Machine-learning estimates, not calculations

Task: estimate the ML-estimated r2SCAN+rVV10 result for orthorhombic Sr2Ta2O7(010) covered by cubic CeO2(110).
Answer: work of separation 1.79 J m⁻²